Machine-learning estimates, not calculations

Calculations on cadmium replacing aluminum adjacent to an oxygen vacancy (Cd_Al–V_O) in alpha-aluminum oxide with ML-predicted HSE (remark: shallow levels aren't counted) yield a transition level ε(0/-) measured from the VBM of 4.1 eV.
Calculations on As on O's site next to Mg on Hf's site in HfO2 (Pca21) with ML-estimated HSE (remark: shallow levels aren't counted) yield a transition level ε(5+/3+) measured from the VBM of 1.37 eV.